Neural-network predictions for real and hypothetical materials.

- Mg2BaAs2 (Fddd, orthorhombic): ML-HSE06+D3 mass density 4.27 g/cm^3